| compound | symmetry | case | functional | remark | result |
|---|---|---|---|---|---|
| Hf6Sc6AlZnGa6 | P21/m | - | ML-r²SCAN | - | room-temperature resistivity 125 micro-ohm cm |
| LaTmSc2O6 | Pmc21 | - | ML-r²SCAN | - | shear modulus G 84 GPa |
| Mg6In5Pt3Au4 | P31m | - | ML-r²SCAN | - | average linear thermal expansion coefficient at 300 K 15.1 ppm/°C |
| F-43m BeTe(110) on Pnma Sr2Ge(010) | - | - | ML-r²SCAN+rVV10 | this method failed a lab check | work per unit area to separate the interface into two free surfaces 1.07 J m⁻² |
| I41md TaAs(001) on R-3m B6O(0001), fit 3 | - | - | ML-r²SCAN+rVV10 with HSE06 band edges | this method failed a lab check | n-type SBH 0.24 eV |
| Hf3O3N2 | Cm | Al on Hf's site | ML-DD-RSH-CAM | further charges may be stable | (-1/0) charge transition level above the VBM 0.92 eV |
| SrCa(O2)2 | P4/mmm | - | ML-r²SCAN+rVV10 | - | mh* 1.91 m_e |
| MgTa2ZnCu2Te8 | I222 | - | ML-r²SCAN | - | average lattice thermal conductivity κL at 300 K without isotope scattering (Boltzmann transport equation, r2SCAN) 1.90 W/(m K) |
| In in Pt at 750 K | - | - | ML-r²SCAN | - | Gibbs energy of GB segregation -0.16 eV |
| LaCo5Ge3(130) surface | Cmcm | - | ML-r²SCAN | - | r²SCAN adsorption energy of H -0.88 eV |
| a-Nb0.82La0.18O2.32 | - | - | ML-r²SCAN with HSE06's shift | a learned potential made the glass; this method failed a lab check | estimated band gap energy by the Tauc method 4.27 eV |
| In0.5625Ga0.4375As/GaAs0.5625P0.4375 interface, strained to GaAs (001) | - | - | ML-HSE06+SOC | this method failed a lab check | CBO (GaAs0.5625P0.4375 − In0.5625Ga0.4375As) 0.66 eV |
| LaScO3/NaNbO3 interface, strained to SrTiO3 (001) | - | - | an ML model of a dielectric-dependent hybrid+SOC | this method failed a lab check | VBO (LaScO3 − NaNbO3) 0.15 eV |
| Na(110) bonded to rock salt-type BaO(001) | - | - | ML-r²SCAN+rVV10 | this method failed a lab check | reversible work per unit area to separate the interface into two free surfaces 0.34 J m⁻² |
| Ra2CaTcO6 | Pnnm | - | ML-HSE06 | - | estimated energy band gap 1.22 eV |
| Na2IrCuH6 | P-3m1 | Na vacancy, at the allowed chemical potentials that minimize its formation energy | ML-r²SCAN+rVV10 with HSE06 band edges | further charges may be stable | defect formation energy E^f for a mid-gap Fermi level 0.85 eV |
| MgTe | P63/mmc | Al on Mg's site | ML-r²SCAN+rVV10 with HSE06 band edges | further charges may be stable | (0/+1) charge transition level above the VBM 1.34 eV |
| amorphous Al36Fe29Ti19Sc16 oxide | - | - | ML-r²SCAN+rVV10 | a learned potential made the glass | E 126 GPa |
| BeSnAsP | I212121 | Si on As's site | ML-r²SCAN with HSE06 band edges | further charges may be stable | (-1/0) charge transition level above the VBM 0.16 eV |
| In0.6875Al0.125Ga0.1875P/GaAs interface, strained to GaAs (001) | - | - | ML-HSE06+SOC | this method failed a lab check | VBO (In0.6875Al0.125Ga0.1875P − GaAs) -0.46 eV |
| Ho2GaP2 | Cmm2 | - | ML-r²SCAN | - | compression modulus 88 GPa |
| HgCd7Te8(110) surface | F-43m | from the bulk band edges | ML-HSE06 | - | valence band maximum below the vacuum level 5.69 eV |
| Ba2V3(AsI6)I18 | R3m | - | ML-GW (G0W0 from r²SCAN) | - | estimated energy band gap 1.24 eV |
| Rb4CaTh3Au2S10 | P-1 | - | ML-r²SCAN+rVV10 | - | mh* 1.92 m_e |